The following values are all machine-learning estimates of the named functional's results, rather than calculations or measurements. Some random noise has been added.

ML-DFT (r2SCAN) puts the dopant segregation energy (positive if the dopant prefers the semiconductor interior to every interface site) for the Re2P (relaxed from COD 9009204)/Si(001) interface with a single Te atom replacing Si (remark: an idealized interface) at about -1.69 eV.
As for the Sb-on-Ge substitution at the interface between Li and Ge(001) (remark: an idealized interface), the solute segregation energy (energy with the dopant at its preferred interface site less that with it in the semiconductor) with ML-DFT (r2SCAN) comes out at about -1.3 eV.
Applied to one Li atom in an interstitial position at the plane of contact between Ti2AlN and Si(001) (remark: an idealized interface), ML-DFT (r2SCAN) gives the solute segregation energy (energy with the dopant at its preferred interface site less that with it in the semiconductor) as -0.7 eV.
Within ML-DFT (r2SCAN), the interface segregation energy (lowest-energy interface site minus semiconductor bulk site) for the Zr interstitial at the buried interface of Pb (fcc)-covered Si(001) (remark: an idealized interface) comes to about -1.6 eV.
Using ML-DFT (r2SCAN), we find that the interface segregation energy for the B interstitial at the interface between V3Sn and Si(110) (remark: an idealized interface) is -3.38 eV.
The solute segregation energy (energy with the dopant at its preferred interface site less that with it in the semiconductor) that ML-DFT (r2SCAN) assigns to the Mo_i defect at the interface of Ti (hcp) on Ge(001) (remark: an idealized interface) is about -3.63 eV.
With exchange and correlation described by ML-DFT (r2SCAN), the minimum segregation energy (interface minus semiconductor interior, at the most favourable site) for Al on the Ge sublattice sitting between the Ca2In film and the Ge(110) surface (remark: an idealized interface) is -0.5 eV.
What does ML-DFT (r2SCAN) give for the segregation energy (final minus initial energy as the dopant leaves the semiconductor interior for the best interface site) of the YPd3/Si(001) heterointerface hosting a single As atom replacing Si (remark: an idealized interface)? about -0.86 eV.
For reference, the ML-DFT (r2SCAN) minimum segregation energy (interface minus semiconductor interior, at the most favourable site) for one Mg atom in place of a host Ge atom placed at the Pd2Ge (Fe2P type)-on-Ge(111) interface (remark: an idealized interface) is -2.1 eV.
